These calculated values have been blurred a little, so none is exact

The Ba_Hf-Nb_Hf pair in monoclinic HfO2 (space group P21/c) was studied in approximate HSE06 (remark: the host may rearrange around Ba_Hf–Nb_Hf(+2); a lower state of Ba_Hf–Nb_Hf(+2) may be missing; the host may rearrange around Ba_Hf(+1); a lower state of Ba_Hf(+1) may be missing), where its energy released by the reaction Ba_Hf(+1) + Nb_Hf(+1) → Ba_Hf–Nb_Hf(+2) equals 0.46 eV. Within approximate HSE06, substitutional Sn on the Ga site in the first coordination shell of Sn occupying one In site in InGaZnO4 (space group P2/m) (an ordered alloy) is found to have a binding energy at E_F = mid-gap of -0.07 eV. The nearest-neighbour pair of an interstitial Cu atom and Ca at a site normally held by Al in corundum (Al2O3) was studied in approximate HSE06, where its (+1/0) level measured from the valence band maximum equals 2.94 eV. Within approximate HSE06, a vacancy on the Hf sublattice and a vacancy left by a missing O atom on neighbouring sites in Hf0.5Zr0.5O2 in hafnia's polar orthorhombic form, with Hf and Zr in alternate (001) planes (remark: the host may rearrange around v_Hf–v_O(0)) is found to have a 0/-2 level, VBM-referenced of 1.51 eV. B on the Si site paired with N in place of one C atom in zinc-blende SiC was studied in approximate HSE06, where its binding energy for all-neutral constituents equals 3.14 eV. Within approximate HSE06, a complex of fluorine replacing an oxygen atom and lanthanum on the zirconium site in monoclinic ZrO2 (remark: the host may rearrange around F_O–La_Zr(+2); the host may rearrange around La_Zr(+1)) is found to have a reaction energy gain for F_O(+1) + La_Zr(+1) → F_O–La_Zr(+2) of 0.03 eV. Within approximate HSE06, substitutional aluminum on the silicon sublattice paired with nitrogen in place of one oxygen atom in ZrSiO4 (space group I41/amd) is found to have a neutral binding energy of 1.14 eV. O on N's site next to interstitial H in w-AlN was studied in approximate HSE06, where its +2/0 charge-state transition energy above the VBM equals 2.58 eV. The B_Si-O_N complex in Si2N2O (space group Cmc21) was studied in approximate HSE06, where its binding energy of the pair in charge state +1 equals 1.09 eV. The Al-on-Ga substitution immediately neighbouring one Fe atom in place of a host Ga atom in wurtzite GaN was studied in approximate HSE06, where its binding energy associated with Al_Ga(0) + Fe_Ga(0) → Al_Ga–Fe_Ga(0) equals -0.39 eV. A nearest-neighbor pair of rhenium at a molybdenum site and nitrogen in place of one sulfur atom in bulk 2H-MoS2 was studied in approximate HSE06 (remark: the donor level of Re_Mo is probably too deep), where its energy lowering upon pairing, N_S(-1) + Re_Mo(+1) → N_S–Re_Mo(0) equals 0.61 eV. Interstitially diffusing Cl carrying total charge +1 in anatase TiO2 was studied in approximate r2SCAN, where its energy barrier for diffusion (excluding formation) (within the (0 0 1) plane) equals 1.32 eV. The As_Ga-N_As complex in zinc-blende GaAs (space group F-43m) was studied in approximate HSE06, where its binding energy (positive if they attract) (As_Ga(0) + N_As(0) → As_Ga–N_As(0)) equals 0.59 eV. Ge on Si's site next to Ge on Si's site in α-quartz SiO2 was studied in approximate HSE06 (remark: Ge_Si–Ge_Si(-2) has rearranged away from the named sites; some electrons of Ge_Si–Ge_Si(-2) may be the host's own; the host may rearrange around Ge_Si–Ge_Si(-2)), where its 0/-2 thermodynamic level (from VBM) equals 6.57 eV. P on Si's site next to P on Si's site in SiGe, ordered as zinc blende (the real alloy is random) was studied in approximate HSE06 (remark: P_Si–P_Si(0) can rearrange into a lower defect; P_Si–P_Si can rearrange into a lower defect; at or just beyond a band edge in HSE06), where its position of the +1/0 level above the VBM equals 1.34 eV. The B_N-B_N complex in h-BN was studied in approximate HSE06, where its binding energy, neutral complex from neutral partners equals 3.28 eV. Within approximate HSE06, the F-on-O substitution as a nearest neighbour of Ga occupying one Sn site in rutile SnO2 is found to have a charge-conserving binding energy for F_O(+1) + Ga_Sn(-1) → F_O–Ga_Sn(0) of 0.19 eV. Substitutional Li on the Ga sublattice beside Fe in place of one Ga atom in β-Ga2O3 was studied in approximate HSE06, where its +1/0 level, VBM-referenced equals 1.01 eV. Within approximate HSE06, a complex of the Al-on-Si substitution and one Sn atom in place of a host Si atom at nearest-neighbour separation in diamond cubic Si (remark: Al_Si–Sn_Si(0) may not be converged) is found to have a 0/-1 ionization level above the VBM of 0 eV. Within approximate HSE06, Al on In's site next to Mg on In's site in bixbyite In2O3 (remark: the host may rearrange around Al_In–Mg_In(+1)) is found to have an energy of the +1/0 transition above the valence band top of 0.38 eV. The B interstitial with charge +1 in ZnSe (zinc-blende) was studied in approximate r2SCAN, where its hopping barrier for long-range diffusion (in all three dimensions) equals 0.62 eV. Substitutional Si on the Al sublattice next to the O vacancy in rhombohedral LaAlO3 was studied in approximate HSE06, where its binding energy (positive if they attract) (Si_Al(+1) + v_O(+2) → Si_Al–v_O(+3)) equals -0.02 eV. Within approximate HSE06, a complex of As on the C sublattice and the O-on-C substitution at nearest-neighbour separation in diamond (remark: As_C–O_C(0) has rearranged away from the named sites) is found to have a binding energy (positive if they attract) (between neutral defects) of 4.61 eV. Ga in place of one Mg atom next to a Ga atom occupying a Mg site in rock-salt MgO was studied in approximate HSE06, where its binding energy when E_F lies at mid-gap equals -0.36 eV.